{"formula": "C30H22N2", "sg": "P-1, no. 2", "xc": "ML-r2SCAN", "electron effective mass [m0]": 5.0}
{"formula": "Dy3TiCr3Ge2", "sg": "P-62m", "xc": "ML-r2SCAN", "intrinsic resistivity at 300 K [uOhm cm]": 113}
{"formula": "lanthanum(111) deposited on yttrium fluoride (010)", "xc": "ML-r2SCAN+rVV10 with HSE06 band edges", "n-type SBH [eV]": 2.51}
{"formula": "Fe10Ge2O19", "sg": "Cmc2_1, no. 36", "xc": "ML-r2SCAN", "electron effective mass [m0]": 10.9}
{"formula": "Ca3Ga4O9", "sg": "Cmm2", "xc": "ML-r2SCAN", "electron effective mass [m0]": 0.39}
{"formula": "Al0.0625Ga0.9375As0.3125P0.6875/germanium heterojunction (substrate: Al0.5Ga0.5P(001))", "xc": "ML-HSE06+SOC", "remark": "this method failed a lab check", "conduction-band offset (Ge minus Al0.0625Ga0.9375As0.3125P0.6875) [eV]": -0.24}
{"formula": "TeF4", "sg": "P212121", "xc": "ML-r2SCAN", "remark": "without LO-TO splitting", "highest-frequency Γ mode without LO–TO splitting [cm-1]": 664}
{"formula": "LaY3Te4", "sg": "Cmmm", "case": "(131) surface", "xc": "ML-r2SCAN+rVV10", "electron work function [eV]": 2.98}
{"formula": "LaAg2Zn3 (0001)", "sg": "P6/mmm, no. 191", "xc": "ML-r2SCAN", "surface energy γ [J m⁻²]": 1.16}
{"formula": "KCaSbI6", "sg": "P312, no. 149", "case": "neutral V_Ca defect, Ca-rich limit", "xc": "ML-r2SCAN+rVV10", "energy of formation [eV]": 6.79}
{"formula": "BaZrO3 (201)", "sg": "Pnma, no. 62", "xc": "ML-RPBE", "adsorption energy of atomic chlorine at the GGA-RPBE level [eV]": -0.15}
{"formula": "Cu4SiP8", "sg": "I41/a", "case": "O on P's site, in the growth that favours it most", "xc": "ML-r2SCAN with HSE06 band edges", "remark": "further charges may be stable", "energy of defect formation with the Fermi level at the gap centre [eV]": 2.53}
{"formula": "LaNi2Ca", "sg": "Pmma, no. 51", "xc": "ML-r2SCAN", "remark": "without LO-TO splitting", "highest-frequency Γ mode without LO–TO splitting [cm-1]": 221}
{"formula": "amorphous Cr76Al13Ge11 oxide", "xc": "ML-r2SCAN+rVV10", "remark": "a learned potential made the glass", "modulus of elasticity [GPa]": 47.5}
{"formula": "SmIn2Si2 (112)", "sg": "I4/mmm, no. 139", "xc": "ML-RPBE", "adsorption energy of atomic hydrogen at the GGA-RPBE level [eV]": -0.02}
{"formula": "ordered RhGa0.2Al0.8", "sg": "P4/mmm, no. 123", "xc": "ML-r2SCAN", "estimated energy gap [eV]": 0.00}